Surrogate-model predictions for materials that may not exist (not simulated directly).

With ML-r²SCAN, we obtain for amorphous Sn11Se89 (remark: a learned potential made the glass) a static dielectric constant ε0 of 9.
Calculations on V3Nb3Na2O14 [Cm] with ML-r2SCAN+U yield a shear modulus of 59 GPa.
Calculations on rhombohedral CaCN2(01-12) grown on orthorhombic KAuO2(001) with ML-r2SCAN+rVV10 with HSE06 band edges yield a hole barrier from the film into the substrate of -1.9 eV.
Calculations on tetragonal V8N(210) grown on rhombohedral PtCoO2(01-12) with ML-r2SCAN+rVV10 (remark: this method failed a lab check) yield an ideal work of separation of 4.4 J/m2.
With ML-HSE06, we obtain for the (001) surface of HgCd3Te4 [P-4m2] (from the bulk band edges) an ionization potential of 5.4 eV.
With ML-r2SCAN+rVV10, we obtain for bilayer CoTeCl4 (remark: this method failed a lab check) a W_sep of 0.21 J/m2.
With ML-r2SCAN+rVV10, we obtain for AlBeMgCuS4 (100) [Pmn2_1] (from the bulk band edges) an ionization potential of 5.6 eV.
Calculations on W(110) on Ta-terminated aluminium diboride-structured TaB2(0001) with ML-r2SCAN+rVV10 (remark: this method failed a lab check) yield an ideal work of separation of 6.2 J/m2.
Calculations on the Sb(01-12)/1L ZrSe2 junction with ML-r2SCAN+rVV10 yield an energy per unit area to separate the interface into unrelaxed slabs of 0.4 J/m2.
With ML-r2SCAN and r2SCAN+rVV10, we obtain for CdCaTe2 [P-4m2] a high-frequency dielectric constant ε∞ of 5.4.
Calculations on the (100) surface of Sb6O13 [Cm] with ML-r2SCAN+rVV10 yield a surface energy per unit area of 0.9 J/m2.
With ML-r2SCAN, quasi-harmonic to first order, we obtain for Sc3CBi [Pm-3m] a mean linear thermal expansion coefficient at 300 K from r2SCAN of 10 ppm/°C.
Calculations on MnZnCu3PdPt13 [Cm] with ML-r²SCAN yield a shear modulus of 77 GPa.
Calculations on an As vacancy defect in SrZn2As2O8 [P2_1/c] with ML-HSE06 (remark: further charges may be stable) yield a (0/-) CTL above the VBM of 2.9 eV.
Calculations on V3Hf2Ge [P6_3/mmc] with ML-r²SCAN yield a bulk modulus B of 126 GPa.
With ML-r2SCAN+rVV10 with HSE06 band edges, we obtain for the Zn(10-10)/1L MoSe2 junction (remark: this method failed a lab check) a Schottky barrier Φn of 0.7 eV.
With ML-r²SCAN, we obtain for MnMgCdS3 [Cmcm] an effective mass (holes) of 2.2 m_0.
Calculations on Sn7CuTl14NaI44 [P-1] with ML-r2SCAN+rVV10 yield an electron effective mass of 1.5 m_0.
With ML-r2SCAN+rVV10, we obtain for NiLi2GeTe4 (102) [I-4] a surface energy per unit area of 0.4 J/m2.
Calculations on CrZnBa2O8 [P2/c] with an ML model of a calculation of effective masses (r2SCAN on HSE06's structure, without spin-orbit coupling) yield an average hole effective mass of 5 m_0.
Calculations on ErPt2 on a 3C-SiC(110) substrate with ML-r2SCAN with HSE06 band edges (remark: this method failed a lab check; 4f levels left out) yield a Schottky barrier Φn of 0.7 eV.
With ML-r²SCAN, we obtain for Ir on an AlGaN2(000-1) substrate an interface energy per unit area of 1.8 J/m2.
With ML-HSE06 + spin-orbit coupling, we obtain for Al0.75Ga0.25N/In0.375Ga0.625N on Al0.5Ga0.5N(0001) (remark: this method failed a lab check) an electron barrier from the first layer into the second layer of -1.6 eV.
With ML-HSE06, we obtain for La8InGa7O24 [P-1] an estimated bandgap of 5.3 eV.
With ML-r²SCAN, we obtain for CaBa4O4 [I4/m] a shear modulus of 26 GPa.
Calculations on Sn2BPt6 [Fd-3m] with ML-r²SCAN yield a formation energy from the elements of -0.3 eV per atom.
With ML-LDA, we obtain for CuRhSrGe2 (101) [I-4m2] a work function of 3.4 eV.
Calculations on Sc2Ga3N5 [P63mc] with ML-HSE06 yield an estimated bandgap of 2.4 eV.
Calculations on the TaSe2/1L WSi2N4 junction with ML-r2SCAN+rVV10 with HSE06 band edges (remark: this method failed a lab check) yield a Schottky barrier Φn of 2.3 eV.
Calculations on trigonal Li2ZrF6(10-11) covered by cubic Pt(100), fit 2 with ML-r2SCAN+rVV10 with HSE06 band edges (remark: this method failed a lab check) yield a Schottky barrier Φn of 2.7 eV.
With ML-r²SCAN, we obtain for zirconium monophosphide (0001) [P6_3/mmc] a surface energy per unit area of 2.1 J/m2.
Calculations on the MgTe0.125S0.875/In0.25Ga0.75As0.25P0.75 interface (substrate: GaAs(001)) with ML-HSE06 + spin-orbit coupling (remark: this method failed a lab check) yield a hole barrier from the first layer into the second layer of -1.2 eV.